Machine-learning estimates, not calculations

With ML-HSE06, we obtain for Ti_int carrying total charge +2 in CdTe (F-43m) (zinc-blende) a long-range migration barrier of 1.08 eV. With ML-r2SCAN, we obtain for H migration by the vacancy mechanism in Ge (Fd-3m) (diamond-cubic, on Ge's site, paired with a vacancy of Ge, charge -1) an activation energy for migration of 1.41 eV. Calculations on Fe_int, q = +1 in SiC (F-43m) (3C) with ML-estimated HSE06 yield a kinetic barrier to long-range diffusion of 2.48 eV. With ML-r2SCAN, we obtain for Mo migration by the vacancy mechanism in NiSi2 (Fm-3m) (fluorite-type, on Si's site, paired with a vacancy of Si) a migration barrier of 1.85 eV. With ML-predicted r2SCAN, we obtain for interstitial Si diffusion in InGaZnO4 (P2/m) (ordered crystalline, charge +2) a migration barrier of 1.26 eV. Calculations on interstitial Mn diffusion in AlN (P63mc) (wurtzite, charge 0) with ML-r2SCAN yield a rate-limiting migration barrier of 1.25 eV. Calculations on F(i) in the +1 charge state in TiO2 (P42/mnm) (rutile) with ML-r2SCAN yield an activation energy for migration of 1.58 eV. With surrogate r2SCAN, we obtain for substitutional Cr on the Si sublattice diffusing with a Si vacancy with charge +1 in silicon a migration energy of 1.35 eV.